β-(Al₀.₁₂₅Ga₀.₈₇₅)₂O₃/β-Al₁.₂₅In₀.₂₅Ga₀.₅O₃ interface (substrate: β-AlIn₀.₂₅Ga₀.₇₅O₃(001))
functional: an ML model of a dielectric-dependent hybrid + spin-orbit coupling
remark: this method failed a lab check
valence band offset of β-Al₀.₂₅Ga₁.₇₅O₃ with respect to β-Al₁.₂₅In₀.₂₅Ga₀.₅O₃: 0.2 eV

β-Al₁.₂₅In₀.₅Ga₀.₂₅O₃/β-Ga₂O₃ interface (substrate: β-Al₁.₂₅Ga₀.₇₅O₃(2̄01))
functional: an ML model of a dielectric-dependent hybrid + spin-orbit coupling
remark: this method failed a lab check
valence band offset of β-Al₁.₂₅In₀.₅Ga₀.₂₅O₃ with respect to β-Ga₂O₃: 0.2 eV

BiYO3/KNbO3 on SrTi0.75Ge0.25O3(001)
functional: an ML model of a dielectric-dependent hybrid + spin-orbit coupling
remark: this method failed a lab check
valence band offset of BiYO₃ with respect to KNbO₃: 1.1 eV

NaSbO₃/CaHfO₃ interface (substrate: BaSnO₃(001))
functional: an ML model of a dielectric-dependent hybrid + spin-orbit coupling
remark: this method failed a lab check
valence band offset of NaSbO₃ with respect to CaHfO₃: 0.0 eV

LaLu₀.₇₅Y₀.₂₅O₃/La₀.₅Bi₀.₅ScO₃ interface (substrate: SrHfO₃(001))
functional: an ML model of a dielectric-dependent hybrid + spin-orbit coupling
remark: this method failed a lab check
valence band offset of LaLu₀.₇₅Y₀.₂₅O₃ with respect to La₀.₅Bi₀.₅ScO₃: -0.3 eV

LaAl₀.₇₅In₀.₂₅O₃/KTaO₃ interface (substrate: SrTiO₃(001))
functional: an ML model of a dielectric-dependent hybrid + spin-orbit coupling
remark: this method failed a lab check
valence band offset of LaAl₀.₇₅In₀.₂₅O₃ with respect to KTaO₃: 0.1 eV

β-(Al₀.₃₇₅Ga₀.₆₂₅)₂O₃/β-Al₁.₂₅In₀.₅Ga₀.₂₅O₃ interface (substrate: β-Al₀.₂₅In₀.₂₅Ga₁.₅O₃(010))
functional: an ML model of a dielectric-dependent hybrid + spin-orbit coupling
remark: this method failed a lab check
valence band offset of β-Al₀.₇₅Ga₁.₂₅O₃ with respect to β-Al₁.₂₅In₀.₅Ga₀.₂₅O₃: 0.2 eV

LaGa₀.₂₅Sc₀.₇₅O₃/BiScO₃ interface (substrate: KTaO₃(001))
functional: an ML model of a dielectric-dependent hybrid + spin-orbit coupling
remark: this method failed a lab check
valence band offset of LaGa₀.₂₅Sc₀.₇₅O₃ with respect to BiScO₃: -0.9 eV